Estimated by a model fitted to DFT

1. monoclinic NbSe₃(001)/cubic Cu(110) stack: surrogate r2SCAN+rVV10 work of separation 1.66 J/m²
2. cubic LaPb₃(111)/hexagonal NbN(101̄0) stack: surrogate r2SCAN+rVV10 work of separation 1.28 J/m²
3. Pm-3m YbPd(110) on R-3m KErS2(0001): surrogate r2SCAN+rVV10 (remark: this method failed a lab check: work of separation) work of separation 0.35 J/m²
4. hexagonal TaSi₂(0001)/cubic TiNiSn(110) stack: surrogate r2SCAN+rVV10 (remark: this method failed a lab check: work of separation) work of separation 3.44 J/m²
5. cubic Al(100)/orthorhombic ZrGe(110) stack: surrogate r2SCAN+rVV10 work of separation 2.11 J/m²
6. Fm-3m Co2FeSi(110) on Pm-3m RuAl(110): surrogate r2SCAN+rVV10 work of separation 4.54 J/m²
7. cubic Ir₂P(110)/cubic MgAl₂O₄(100) stack: surrogate r2SCAN+rVV10 (remark: this method failed a lab check: work of separation) work of separation 1.63 J/m²
8. monoclinic NbSb₂(101̄)/cubic Rh(110) stack: surrogate r2SCAN+rVV10 work of separation 3.38 J/m²
9. P4/mmm NbRu(101) on Pnma GeS(100): surrogate r2SCAN+rVV10 (remark: this method failed a lab check: work of separation) work of separation 2.1 J/m²
10. orthorhombic Sc₂Te₃(001)/trigonal BaMg₂Bi₂(0001) stack: surrogate r2SCAN+rVV10 work of separation 0.58 J/m²
11. orthorhombic Ge₂ON₂(110)/cubic ZrO₂(110) stack: surrogate r2SCAN+rVV10 work of separation 2.3 J/m²
12. cubic ZrN(100)/hexagonal Zr(101̄0) stack: surrogate r2SCAN+rVV10 work of separation 2.78 J/m²
13. P63mc CdSe(10-10) on P-3m1 SrMg2Bi2(10-11): surrogate r2SCAN+rVV10 work of separation 0.55 J/m²
14. La(001) on HfO2(110) (polar orthorhombic hafnia structure): surrogate r2SCAN+rVV10 (remark: this method failed a lab check: a work of adhesion's change between two substrates) work of separation 1.85 J/m²
15. hexagonal Be(0001)/cubic V₃Sb(111) stack: surrogate r2SCAN+rVV10 work of separation 3.53 J/m²
16. cubic Pd(100)/hexagonal VB₂(101̄2) stack: surrogate r2SCAN+rVV10 work of separation 4.61 J/m²
17. cubic NbRh₃(110)/cubic Ir(100) stack: surrogate r2SCAN+rVV10 work of separation 5.84 J/m²
18. hexagonal TiB₂(101̄1)/trigonal SrMg₂Bi₂(0001) stack: surrogate r2SCAN+rVV10 (remark: this method failed a lab check: work of separation) work of separation 1.49 J/m²
19. cubic PrMg₂(111)/hexagonal V₂GaC(0001) stack: surrogate r2SCAN+rVV10 work of separation 2.87 J/m²
20. tetragonal Hf₅Te₄(110)/orthorhombic ZnGeN₂(010) stack: surrogate r2SCAN+rVV10 (remark: this method failed a lab check: work of separation) work of separation 1.67 J/m²
21. cubic TiRu(110)/cubic GaSb(110) stack: surrogate r2SCAN+rVV10 (remark: this method failed a lab check: work of separation) work of separation 2.62 J/m²
22. Pt(001)/S-terminated Ti₂SC(0001) (211 MAX type) stack: surrogate r2SCAN+rVV10 (remark: this method has passed no lab check, and failed one on pairs that react) work of separation 2.31 J/m²
23. TaN(101̄0) [P6̄m2]/cubic GeTe(100) stack: surrogate r2SCAN+rVV10 (remark: this method failed a lab check: work of separation) work of separation 0.97 J/m²
24. tetragonal Pt₃Ge(211)/orthorhombic IrGe(001) stack: surrogate r2SCAN+rVV10 work of separation 2.94 J/m²